Estimates for ideal, clean interfaces

Pnma FeB(001) on P6/mmm VB2(10-12) by estimated r2SCAN+rVV10 → work of separation 3.84 J/m²
Ccce AuSn4(010) on Pm-3m SrZrO3(100) by estimated r2SCAN+rVV10 (remark: this method failed a lab check: work of separation) → work of separation 0.77 J/m²
bcc Na(100) on top of rhombohedral KLaTe2(10-14) by estimated r2SCAN+rVV10 (remark: this method failed a lab check: work of separation) → work of separation 0.35 J/m²
Pm-3m LaPd3(111) on P42/mnm TaO2(110) by estimated r2SCAN+rVV10 → work of separation 1.78 J/m²
B-terminated TiB2(0001)–NiAl(110) interface by estimated r2SCAN+rVV10 (remark: this method has passed no lab check, and failed one on pairs that react) → work of separation 3.89 J/m²
δ-NbN(100) on top of hexagonal LaZn5(11-21) by estimated r2SCAN+rVV10 → work of separation 1.72 J/m²
anti-ThCr2Si2-type Gd2BiO2(103) on top of tetragonal Ni3P(110) by estimated r2SCAN+rVV10 → work of separation 1.46 J/m²
orthorhombic NiSi(001) on top of hexagonal Ti2InN(10-10) by estimated r2SCAN+rVV10 → work of separation 2.18 J/m²
tetragonal Mo5Si3(101) on top of tetragonal W5Si3(101) by estimated r2SCAN+rVV10 → work of separation 6.06 J/m²
bcc Mo(110) on top of trigonal BeF2(10-11) by estimated r2SCAN+rVV10 (remark: this method failed a lab check: work of separation) → work of separation 0.8 J/m²
B2 TbMg(111) on top of cubic K2O(111) by estimated r2SCAN+rVV10 (remark: this method failed a lab check: work of separation) → work of separation 0.96 J/m²
Fm-3m Ir(100) on P63/mcm Y5Si3(10-10) by estimated r2SCAN+rVV10 → work of separation 5.51 J/m²
I4/mmm Pt2Si(101) on I4/mmm Dy2O2Te(102) by estimated r2SCAN+rVV10 (remark: this method failed a lab check: work of separation) → work of separation 1.23 J/m²
orthorhombic VB(010) on top of zircon-type HfSiO4(110) by estimated r2SCAN+rVV10 (remark: this method failed a lab check: work of separation) → work of separation 1.97 J/m²
Ti-terminated Ti5Si3(0001)–Ir(001) interface by estimated r2SCAN+rVV10 (remark: this method has passed no lab check, and failed one on pairs that react) → work of separation 5.37 J/m²
P63/mmc Mg(10-10) on P6322 SrTa4O11(10-12) by estimated r2SCAN+rVV10 (remark: this method failed a lab check: work of separation) → work of separation 1.36 J/m²
cubic TiW(100) [bcc (100)] on top of tetragonal Ba2HfS4(001) by estimated r2SCAN+rVV10 (remark: this method failed a lab check: work of separation) → work of separation 1.3 J/m²
bcc Mo(110) on top of chalcopyrite AgInTe2(110) by estimated r2SCAN+rVV10 (remark: this method failed a lab check: work of separation) → work of separation 2.09 J/m²
fcc Ag(111) on top of cubic InAs(100) by estimated r2SCAN+rVV10 (remark: this method failed a lab check: work of separation) → work of separation 1.11 J/m²
P4/mmm TiAlN2(001) [rock salt (100)] on P-6m2 MoC(10-10) by estimated r2SCAN+rVV10 → work of separation 4.55 J/m²
SnSe(111) (Cmcm) on top of rhombohedral RbHoO2(0001) by estimated r2SCAN+rVV10 → work of separation 0.29 J/m²
cubic Pd3Sn(111) on top of L10 NbIr(100) by estimated r2SCAN+rVV10 → work of separation 3.63 J/m²
cubic TiC(100) on top of tetragonal HfH2(112) by estimated r2SCAN+rVV10 → work of separation 2.53 J/m²
orthorhombic Cr3C2(001) on top of cubic Fe4N(100) by estimated r2SCAN+rVV10 → work of separation 5.65 J/m²